Estimated by a model fitted to DFT

{"formula": "Sn(100)/rhombohedral MoS₂(0001)", "xc": "ML-r2SCAN+rVV10", "remark": "this method failed a lab check: work of separation", "work per unit area to separate the interface into two free surfaces [J m-2]": 0.4}
{"formula": "TiAl(001)/Si₃Ge(112) [diamond structure (110)]", "xc": "ML-r2SCAN+rVV10", "remark": "this method failed a lab check: work of separation", "work per unit area to separate the interface into two free surfaces [J m-2]": 4.1}
{"formula": "LaInO₃(100)/InP(110)", "xc": "ML-r2SCAN+rVV10", "work per unit area to separate the interface into two free surfaces [J m-2]": 1.3}
{"formula": "Ru(101̄0)/HfSiO₄(101)", "xc": "ML-r2SCAN+rVV10", "remark": "this method failed a lab check: work of separation", "work per unit area to separate the interface into two free surfaces [J m-2]": 1.7}
{"formula": "Ta₂AlC(0001)/hexagonal MoS₂(0001)", "xc": "ML-r2SCAN+rVV10", "remark": "this method failed a lab check: work of separation", "work per unit area to separate the interface into two free surfaces [J m-2]": 2.4}
{"formula": "V(100)/SrZn₂As₂(101̄1)", "xc": "ML-r2SCAN+rVV10", "remark": "this method failed a lab check: work of separation", "work per unit area to separate the interface into two free surfaces [J m-2]": 2.3}
{"formula": "PrScO₃(100)/trigonal Si₃N₄(101̄0)", "xc": "ML-r2SCAN+rVV10", "work per unit area to separate the interface into two free surfaces [J m-2]": 3.1}
{"formula": "CrB₄(001)/Ag(110)", "xc": "ML-r2SCAN+rVV10", "work per unit area to separate the interface into two free surfaces [J m-2]": 2.2}
{"formula": "InP(110)/TaRuSb(110)", "xc": "ML-r2SCAN+rVV10", "work per unit area to separate the interface into two free surfaces [J m-2]": 2.3}
{"formula": "YB₄(001)/GaF₃(011̄2)", "xc": "ML-r2SCAN+rVV10", "remark": "this method failed a lab check: work of separation", "work per unit area to separate the interface into two free surfaces [J m-2]": 3.1}
{"formula": "RaF₂(111)/Bi₂O₂Se(101)", "xc": "ML-r2SCAN+rVV10", "work per unit area to separate the interface into two free surfaces [J m-2]": 0.7}
{"formula": "NiF₂(100)/Ca₂Si(001)", "xc": "ML-r2SCAN+rVV10", "work per unit area to separate the interface into two free surfaces [J m-2]": 1.1}
{"formula": "Fm-3m Rb2Te(111) on I-42d CuAlTe2(103)", "xc": "ML-r2SCAN+rVV10", "work per unit area to separate the interface into two free surfaces [J m-2]": 0.4}
{"formula": "bcc W(100)/K(111)", "xc": "ML-r2SCAN+rVV10", "work per unit area to separate the interface into two free surfaces [J m-2]": 1}
{"formula": "Fm-3m LaMg3(110) on P42/mnm TiO2(101)", "xc": "ML-r2SCAN+rVV10", "remark": "this method failed a lab check: work of separation", "work per unit area to separate the interface into two free surfaces [J m-2]": 2.1}
{"formula": "Pnma SrHfO3(010) on F-43m GaAs(110)", "xc": "ML-r2SCAN+rVV10", "work per unit area to separate the interface into two free surfaces [J m-2]": 0.8}